# Properties predicted by machine learning

compound, method, remark, electron barrier [eV]
BePd on AlP(001), ML-r²SCAN with HSE06 band edges, this method failed a lab check, 0.78
GaN(0001)–Bi interface, ML-r²SCAN with HSE06 band edges, this method failed a lab check, 0.67
ZnS(001)–V2AlC interface, ML-r²SCAN with HSE06 band edges, this method failed a lab check, 1.03
Si(110)–CaSn3 interface, ML-r²SCAN with HSE06 band edges, this method failed a lab check, 0.66